Properties predicted by machine learning for known or invented materials (not calculations).

1. ZnS (zinc sulphide) (F-43m), v_Zn migration, ion charge: 2, path: the easiest: ML-HSE06 on a learned potential's paths diffusion energy barrier 1.2 eV
2. ScGeF7 (P21), fluorine diffusing interstitially, ion charge: -1, path: the easiest: ML-r2SCAN on a learned potential's paths diffusion energy barrier 0.3 eV
3. CaLa2B10O19 (lanthanum calcium borate) (C2), v_Ca migration, ion charge: 2, path: the easiest: ML-r2SCAN on a learned potential's paths diffusion energy barrier 3.5 eV
4. Hg5TlBr11 (C2/m), thallium diffusing interstitially, ion charge: 1, path: the easiest: ML-r2SCAN+rVV10 on a learned potential's paths diffusion energy barrier 0.7 eV
5. Ga3O7As (R3m), v_Ga migration, ion charge: 3, path: the easiest: ML-HSE06 on a learned potential's paths diffusion energy barrier 1.0 eV
6. Al3AcCaO7 (P21), v_Ca migration, ion charge: -1, path: the easiest: ML-r2SCAN on a learned potential's paths diffusion energy barrier 1.8 eV
7. RhSnSbO6 (P42nm), Sn migration by the vacancy mechanism, charge: 2, path: the easiest: ML-HSE06 on a learned potential's paths diffusion energy barrier 2.6 eV
8. Ga2Te2S (Cc), v_S migration, path: the easiest: ML-HSE06 on a learned potential's paths diffusion energy barrier 1.2 eV
9. Y3BO3N2 (P-6m2), yttrium diffusing interstitially, ion charge: 2, path: the easiest: ML-HSE06 on a learned potential's paths diffusion energy barrier 1.6 eV
10. Cu2SiSe3 (Cmc21), copper diffusing interstitially, ion charge: 1, path: the easiest: ML-r2SCAN on a learned potential's paths diffusion energy barrier 0.1 eV
11. Fe6TiAs2Se (P-421m), arsenic diffusing interstitially, path: the easiest: ML-r2SCAN on a learned potential's paths diffusion energy barrier 0.7 eV
12. RhGe2 (R-3m), germanium diffusing interstitially, path: the easiest: ML-r2SCAN on a learned potential's paths diffusion energy barrier 0.4 eV
13. Na2AmAtO6 (I-42m), Am migration by the vacancy mechanism, charge: 2, path: the easiest: ML-HSE06 on a learned potential's paths diffusion energy barrier 2.4 eV
14. Ga4Se3 (Pnnm), selenium diffusing interstitially, path: the easiest: ML-r2SCAN+rVV10 on a learned potential's paths diffusion energy barrier 0.8 eV
15. CoTiSc (P4/nmm), v_Co migration, path: the easiest: ML-r2SCAN on a learned potential's paths diffusion energy barrier 1.3 eV
16. CaPd4Si3 (P21/m), Ca migration by the interstitial mechanism, path: the easiest: ML-r2SCAN on a learned potential's paths diffusion energy barrier 0.8 eV
17. BeCd3Te4 (I-42m), tellurium diffusing interstitially, path: the easiest: ML-r2SCAN on a learned potential's paths diffusion energy barrier 0.2 eV
18. TiBa2S4 (I4/mmm), sulfur diffusing interstitially, path: the easiest: ML-r2SCAN+rVV10 on a learned potential's paths diffusion energy barrier 0.4 eV
19. Zr5Ir (Cmmm), Zr migration by the vacancy mechanism, path: the easiest: ML-r2SCAN on a learned potential's paths diffusion energy barrier 0.5 eV
20. Hf3Ge (P42/n), Hf migration by the vacancy mechanism, path: the easiest: ML-r2SCAN on a learned potential's paths diffusion energy barrier 1.4 eV
21. AgCdSe2 (P-4m2), selenium diffusing interstitially, path: the easiest: ML-HSE06 on a learned potential's paths diffusion energy barrier 0.4 eV
22. Zn3GaNi7Ca2 (I-4m2), v_Ca migration, path: the easiest: ML-r2SCAN on a learned potential's paths diffusion energy barrier 0.9 eV
23. NbMg2S4 (I41/amd), sulfur diffusing interstitially, ion charge: -2, path: the easiest: ML-r2SCAN+U on a learned potential's paths diffusion energy barrier 0.3 eV
24. Cd2OTe (I-42d), v_O migration, ion charge: -2, path: the easiest: ML-r2SCAN on a learned potential's paths diffusion energy barrier 1.3 eV
25. Sn2ZnMgCu4S8 (P-42m), copper diffusing interstitially, ion charge: 1, path: the easiest: ML-r2SCAN on a learned potential's paths diffusion energy barrier 0.2 eV
26. KFe3Al6Si6O21(BO3)3F (R3m), F migration by the vacancy mechanism, charge: -1, path: the easiest: ML-HSE06 on a learned potential's paths diffusion energy barrier 4.8 eV
27. Mo8Ni7InP7 (I4mm), phosphorus diffusing interstitially, path: the easiest: ML-r2SCAN on a learned potential's paths diffusion energy barrier 1.3 eV
28. MnBa2F7 (I4cm), v_F migration, ion charge: 1, path: the easiest: ML-HSE06 on a learned potential's paths diffusion energy barrier 0.1 eV
29. Al2Zr3Si (Cmcm), silicon diffusing interstitially, path: the easiest: ML-r2SCAN on a learned potential's paths diffusion energy barrier 1.2 eV
30. Ca7CeGa14Si15 (P-3m1), Ga migration by the interstitial mechanism, path: the easiest: ML-r2SCAN on a learned potential's paths diffusion energy barrier 0.5 eV
31. Sb2Se3 (Cmce), Se migration by the vacancy mechanism, charge: -2, path: the easiest: ML-r2SCAN+rVV10 on a learned potential's paths diffusion energy barrier 0.6 eV
32. Nb2Ra2TeO10 (R3c), v_Ra migration, ion charge: 2, path: the easiest: ML-HSE06 on a learned potential's paths diffusion energy barrier 1.6 eV